Estimated by a model fitted to DFT

Crystal, Functional, Remark, Work of separation [J/m²]
YGe(010) (Cmcm)/V2GaC(0001) (P63/mmc), ML-predicted r2SCAN+rVV10, -, 3.57
Im-3m Fe(100) on Pm-3m ScPd3(100), ML-predicted r2SCAN+rVV10, -, 4.06
Pbcn V2C(110) on Pmmn Cu3Al(100), ML-predicted r2SCAN+rVV10, -, 3.63
nickel germanide (001) (Pnma)/HfW2(100) (Fd-3m), ML-predicted r2SCAN+rVV10, -, 4.56
Im-3m Cs(110) on P63/mmc Zr(0001), ML-predicted r2SCAN+rVV10, -, 0.8
Pnma CaZrO3(010) on Fm-3m LiF(100), ML-predicted r2SCAN+rVV10, -, 1.07
LaZn(110) (Pm-3m)/Nb3B4(001) (Immm), ML-predicted r2SCAN+rVV10, -, 3.25
technetium(0001) (P63/mmc)/Fe3Al2Si4(010) (Cmcm), ML-predicted r2SCAN+rVV10, -, 3.98
sodium(110)/scheelite-type calcium molybdate (112), ML-predicted r2SCAN+rVV10, this method failed a lab check: a work of adhesion's change between two substrates, 0.71
Fd-3m LuRh2(100) on P63/mmc Hf(0001), ML-predicted r2SCAN+rVV10, -, 4.58
Fd-3m Co3O4(100) on R-3m Ba2NF(10-14), ML-predicted r2SCAN+rVV10, -, 2.61
gold(001)/rhombohedral perovskite-type lanthanum aluminate (11−20), ML-predicted r2SCAN+rVV10, this method failed a lab check: a work of adhesion's change between two substrates, 0.88
gallium antimonide (100) (F-43m)/LaOS(201) (Cmce), ML-predicted r2SCAN+rVV10, -, 0.98
indium(101)/molybdenum disilicide-type molybdenum disilicide (101), ML-predicted r2SCAN+rVV10, "this method has passed no lab check, and failed one on pairs that react", 1.7
Nb4O5(100) (P42/nmc)/copper(110) (Fm-3m), ML-predicted r2SCAN+rVV10, -, 2.71
CuZn(110)/W-ended tungsten carbide-type tungsten carbide (0001), ML-predicted r2SCAN+rVV10, "this method has passed no lab check, and failed one on pairs that react", 3.91